{"compound": "PtSe", "space_group": "P42/m", "system": "neutral missing platinum atom, platinum-rich environment", "method": "ML-DFT-r2SCAN", "defect formation energy [eV]": 1.9}